Estimates, from a fitted model

Table. ML-estimated highest zone-center phonon frequency [cm-1].
Sr2CZrO6 is 1400
MnF4 is 690
Mg2Si2Rh is 410
Li2Ni(TeO4)2 is 800
Cs2In2N6 is 1300
Ca2CeNi4P5 is 380
K3Yb(MnO4)2 is 860
GdBiV is 210
Zr1.0104Hf0.0007Ru0.009Si0.9709P0.0073O4 is 1000
CuCs(SO4)2 is 1300
Cu3BNi3 is 610
YSi12 [Fm-3m] is 470
Mn0.92Ba0.08Ni1.75Sb is 240
LaAl2Os2 is 400
Ba3CeGeAs4 is 260
LuMgFeO4 is 690
AsClO is 740
PrFe7Cl12 is 340
Zn2NBr0.2Cl0.8 [Pna2_1] is 620
ErScFe2O6 is 680
Cd0.98Ag0.02Se is 190
GdAl3Ga4O12 is 810
LiLuAl2F10 is 730
SrZrF6 is 610
PrV4S8 is 420
NaY0.7Bi0.3NiWO6 is 850
YZn2Si2 is 380
CaZnP2O7 is 1200
Pm4Bi6O15 is 630
NI4OI is 870
Ce11Te20 is 150
Ge(SrO2)2 is 790